Surrogate-model predictions

{"formula": "4H-carborundum", "sg": "P6_3mc", "case": "vanadium dopant on a C site adjacent to a Sc dopant on a Si site", "xc": "ML-hybrid DFT (HSE06)", "binding energy (positive if they attract) (Sc_Si(-1) + vanadium_C(+1) → Sc_Si–vanadium_C(0)) [eV]": 1.02}
{"formula": "ceria (CeO2)", "sg": "Fm-3m", "case": "C on Ce's site next to Sc on Ce's site", "xc": "ML-predicted HSE06", "remark": "shallow levels aren't counted", "-1/-3 level relative to the VBM [eV]": 3.1}
{"formula": "diamond cubic Si", "case": "nearest-neighbor pair of interstitial silicon and a scandium atom occupying a silicon site", "xc": "estimated HSE06", "fixed-charge binding energy for Sc_Si(-1) + Si_i(+2) → Sc_Si–Si_i(+1) [eV]": 1.98}
{"formula": "tetragonal SrTiO3", "case": "missing Ti atom beside a K_Sr substitution", "xc": "ML-estimated HSE06", "remark": "shallow levels aren't counted", "position of the -1/-5 level above the VBM [eV]": 1.33}
{"formula": "wurtzite GaN", "sg": "P63mc", "case": "Be_Ga-Zr_Ga pair", "xc": "ML-predicted HSE06", "binding energy (positive if they attract) (between neutral defects) [eV]": 3.39}
{"formula": "HfO2", "case": "-2 state of Si on interstitial sites, monoclinic", "xc": "ML-r2SCAN", "migration enthalpy [eV]": 2.03}
{"formula": "α-Al2O3", "case": "Sb_Al-Ti_Al pair", "xc": "ML-estimated HSE06", "remark": "shallow levels aren't counted", "-1/-2 level, VBM-referenced [eV]": 7.18}
{"formula": "baddeleyite (ZrO2)", "case": "complex of K substituting for Zr and a S atom occupying an O site", "xc": "estimated HSE06", "remark": "shallow levels aren't counted", "transition level for -1/-3 relative to the VBM [eV]": 2.77}
{"formula": "diamond-cubic Ge", "sg": "Fd-3m", "case": "interstitial H next to interstitial N", "xc": "estimated HSE06", "binding energy with pair and constituents neutral [eV]": 2.36}
{"formula": "wurtzite AlN", "case": "nearest-neighbor pair of a C_i interstitial and carbon substituting for nitrogen", "xc": "ML-HSE06", "E_B (neutral) [eV]": 3.08}
{"formula": "cubic CaF2", "case": "Y_Ca-Ni_i pair", "xc": "estimated HSE06", "neutral binding energy [eV]": 1.09}
{"formula": "B1 MgO", "case": "complex of a single Ga atom replacing Mg and a single Ge atom replacing Mg at nearest-neighbour separation", "xc": "ML-HSE06", "charge-conserving binding energy for Ga_Mg(-1) + Ge_Mg(0) → Ga_Mg–Ge_Mg(-1) [eV]": 0.64}
{"formula": "rutile GeO2", "sg": "P42/mnm", "case": "Nb on Ge's site next to a vacancy of Ge", "xc": "surrogate HSE06", "pair binding energy (Nb_Ge(+1) + v_Ge(-1) → Nb_Ge–v_Ge(0)) [eV]": 1.58}
{"formula": "bixbyite Sc2O3", "case": "S(O) diffusing via V(O), q = -2", "xc": "surrogate HSE06", "migration barrier [eV]": 3.35}
{"formula": "hexagonal La2O3", "case": "single Be atom replacing La and F on the O sublattice side by side", "xc": "ML-estimated HSE06", "remark": "shallow levels aren't counted", "+2/+1 thermodynamic level below the CBM [eV]": 4.35}
{"formula": "α-SnO", "sg": "P4/nmm", "case": "F_O-Sc_Sn complex", "xc": "ML-estimated HSE06", "remark": "shallow levels aren't counted", "transition level above valence band (+2/0) [eV]": 0.04}
{"formula": "HfZrO4", "sg": "Pc", "case": "Y substituting for Hf immediately neighbouring one Cd atom in place of a host Hf atom, an ordered alloy", "xc": "ML-estimated HSE06", "binding energy (Fermi level at the conduction band's bottom) [eV]": -0.29}
{"formula": "zinc-blende SiGe", "sg": "F-43m", "case": "Au on Si's site next to I on Si's site, an ordered alloy", "xc": "estimated HSE06", "remark": "shallow levels aren't counted", "position of the 0/-1 level above the VBM [eV]": 0.81}
{"formula": "wurtzite ZnO", "sg": "P63mc", "case": "N interstitial directly beside one Mg atom in place of a host Zn atom", "xc": "estimated HSE06", "stabilization energy of the pair in Mg_Zn(0) + N_i(+2) → Mg_Zn–N_i(+2) [eV]": 0.15}
{"formula": "wurtzite BeO", "case": "Sc at a Be site paired with a Ni_i interstitial", "xc": "estimated HSE06", "remark": "shallow levels aren't counted", "energy of the -1/-3 transition above the valence band top [eV]": 8.98}
{"formula": "crystalline InGaZnO4, with Ga and Zn ordered in rows", "case": "In on Zn's site next to Ta on In's site", "xc": "ML-HSE06", "neutral-state association energy [eV]": -0.53}